A fitted model's guesses for known or invented materials

compound & symmetry & theory & predicted Eg [eV] \\
\hline
C16H10ClNO2 & P-1, triclinic & ML-DFT-HSE06 & 3.06 \\
HgBeS2 & Pca21, orthorhombic & ML-DFT-HSE06 & 2.53 \\
Cs2Rb2BeIn2As4 & Ibam, orthorhombic & ML-DFT-HSE06 & 1.63 \\
Sr2GeSb3 & I4/mmm, tetragonal & ML-DFT-HSE06 & 0.00 \\